{"formula": "TiAl/GaSb(100) Schottky contact", "xc": "ML-DFT-r2SCAN", "interface energy [J/m²]": 0.7}
{"formula": "RhPb on α-Ga2O3(0001)", "xc": "ML-DFT-r2SCAN", "interface energy [J/m²]": 1.2}
{"formula": "V3Si/AlGaN2(10-10) Schottky contact", "xc": "ML-DFT-r2SCAN", "interface energy [J/m²]": 1.6}
{"formula": "HfMo2/AlAs(001) Schottky contact", "xc": "ML-DFT-r2SCAN", "interface energy [J/m²]": 0.7}
{"formula": "ScNi2Ga on ZnO(0001)", "xc": "ML-DFT-r2SCAN", "interface energy [J/m²]": -3.1}
{"formula": "MnPt3/AlN(0001) Schottky contact", "xc": "ML-DFT-r2SCAN", "interface energy [J/m²]": 2.2}
{"formula": "Zr3Au/Ge(110) Schottky contact", "xc": "ML-DFT-r2SCAN", "interface energy [J/m²]": -0.6}
{"formula": "V3Si/InAs(100) Schottky contact", "xc": "ML-DFT-r2SCAN", "interface energy [J/m²]": 0.8}
{"formula": "Gd3Si5/ZnTe(001) Schottky contact", "xc": "ML-DFT-r2SCAN", "interface energy [J/m²]": 0.0}
{"formula": "K/Ge(111) Schottky contact", "xc": "ML-DFT-r2SCAN", "interface energy [J/m²]": 0.0}
{"formula": "TiCu/ZnS(001) Schottky contact", "xc": "ML-DFT-r2SCAN", "interface energy [J/m²]": -0.5}
{"formula": "ZrBi/6H-SiC(000-1) Schottky contact", "xc": "ML-DFT-r2SCAN", "interface energy [J/m²]": 1.5}
{"formula": "Lu5Si3/Si(100) Schottky contact, with segregated Ga", "xc": "ML-DFT-r2SCAN", "interface energy [J/m²]": 0.8}
{"formula": "NbPd3/InGaP2(001) Schottky contact", "xc": "ML-DFT-r2SCAN", "interface energy [J/m²]": 0.3}
{"formula": "ZrGe2/ZnSe(001) Schottky contact", "xc": "ML-DFT-r2SCAN", "interface energy [J/m²]": -0.2}
{"formula": "NbSi2 on β-Ga2O3(010)", "xc": "ML-DFT-r2SCAN", "interface energy [J/m²]": 1.6}